Output of a DFT surrogate for real and hypothetical materials:

Within ML-r2SCAN with HSE06's shift, ITZO glass (Sn:In:Zn = 73:16:11) (remark: a learned potential made the glass; this method failed a lab check) is found to have an estimated Tauc gap of 2.14 eV.
Within ML-r2SCAN with HSE06's shift, amorphous Te54Ti17Ta17Zr12 oxide (remark: a learned potential made the glass; this method failed a lab check) is found to have an estimated Tauc gap of 3.75 eV.
amorphous As45Sb17Sn8Te30 was studied in ML-r2SCAN with HSE06's shift (remark: a learned potential made the glass; this method failed a lab check), where its estimated Tauc gap equals 0.39 eV.
Within ML-r2SCAN with HSE06's shift, Zn-W-Ge-O glass (cation ratio Zn:W:Ge = 67:21:12) (remark: a learned potential made the glass; this method failed a lab check) is found to have an estimated Tauc gap of 3.81 eV.
Within ML-r2SCAN with HSE06's shift, Y16.1Al12.1La12.1Sr4.5O36.5N18.8 glass (remark: a learned potential made the glass; this method failed a lab check) is found to have an estimated Tauc gap of 3.35 eV.
amorphous Fe73Al27 oxide was studied in ML-r2SCAN with HSE06's shift (remark: a learned potential made the glass; this method failed a lab check), where its estimated Tauc gap equals 3.91 eV.
germanium-tellurium-selenium glass (37 at.% Ge, 58 at.% Te and 5 at.% Se) was studied in ML-r2SCAN with HSE06's shift (remark: a learned potential made the glass; this method failed a lab check), where its estimated Tauc gap equals 0.46 eV.
Within ML-r2SCAN with HSE06's shift, W-Zn-Sn-Al-O glass (cation ratio W:Zn:Sn:Al = 33:28:26:13) (remark: a learned potential made the glass; this method failed a lab check) is found to have an estimated Tauc gap of 3.94 eV.
Within ML-r2SCAN with HSE06's shift, magnesium-arsenic-tellurium glass (20 at.% Mg, 27 at.% As and 53 at.% Te) (remark: a learned potential made the glass; this method failed a lab check) is found to have an estimated Tauc gap of 1.10 eV.
Hf-Si-Al-Zr-O glass (cation ratio Hf:Si:Al:Zr = 42:25:22:11) was studied in ML-r2SCAN with HSE06's shift (remark: a learned potential made the glass; this method failed a lab check), where its estimated Tauc gap equals 5.65 eV.
Lu/Sr-doped HfO2 glass (7 cation % Lu and 4 cation % Sr) was studied in ML-r2SCAN with HSE06's shift (remark: a learned potential made the glass; this method failed a lab check), where its estimated Tauc gap equals 5.49 eV.
(Sn0.59Zr0.41)O2 glass was studied in ML-r2SCAN with HSE06's shift (remark: a learned potential made the glass; this method failed a lab check), where its estimated Tauc gap equals 3.52 eV.